Rough figures, taken from calculations and perturbed at random.

The predicted partition energy (inside Si less inside Si0.75Ge0.25) for the Si-on-Si0.75Ge0.25(001) heterojunction with Pb incorporated on an interfacial Ge or Si lattice site (1.66 x 10^14 cm^-2) (remark: the alloy is an ordered stand-in), using approximate r2SCAN, is about 0.00 eV.
Note that the approximate r2SCAN with HSE06 band edges electron barrier for Ti2Pd3 on top of Ge(111) (remark: this method failed its lab check) is about 0.65 eV.
The approximate r2SCAN data give the solute-vacancy binding energy (positive if they attract) for vacancy-mediated cobalt diffusion on the iridium sublattice in iridium (Ir) (Fm-3m, No. 225, fcc) as about -0.23 eV.
The table lists the approximate HSE06 transition level below conduction band (0/-1) for tungsten substituting for zirconium (W_{Zr}) in monoclinic zirconia as about 0.58 eV.
Q: What is the approximate r2SCAN segregation energy at the deepest site for Si in the Au matrix (T = 750 K)? A: -1.00 eV.
If approximate HSE06 is used for a chlorine–chlorine defect pair (Cl_{Se}–Cl_{Se}) in 2H-tungsten diselenide (P63/mmc, No. 194), the resulting metastable transition level above valence band (+1/0) is 0.94 eV.
Approximate r2SCAN predicts the lowest energy found relative to the nearest pair (charge +1, 4.57 Å apart) for a gallium–vacancy defect pair (Ga_{Ti}–V_{O}) in rutile (titanium dioxide) (remark: sensitive to the host's soft mode) to be about 0.23 eV.
Q: What is the approximate HSE06 with spin–orbit coupling shift of the electron barrier for substitutional B on Si site 1 of plane 4, with 4 Si nearest neighbors, in wide sample 1 of an amorphous Ti0.50Si0.50 contact to Si? A: about 0.36 eV.
